a-Be0.6Tb0.4O1.2 on top of InGaAs2 was studied in ML-r2SCAN with hybrid band edges (remark: a learned potential made the glass; this method failed a lab check; 4f levels left out), where its CBO (Be0.6Tb0.4O1.2 relative to InGaAs2) equals 3.26 eV.
the Al3Sc (111)/TaN-terminated ε-TaN-type TaN (11−21) interface was studied in ML-r2SCAN+rVV10 (remark: this method failed a lab check), where its W_sep equals 2.58 J/m^2.
B2O3 (01-11) (P3121) grown on CaTiO3 (100) (Pnma) was studied in ML-r2SCAN+rVV10 (remark: this method failed a lab check), where its W_sep equals 1.10 J/m^2.
Within ML-r2SCAN meta-GGA, MgLaAsO (No. 166) (for T = 300 K) is found to have a phonon thermal conductivity of the isotopically pure crystal of 7.3 W m⁻¹ K⁻¹.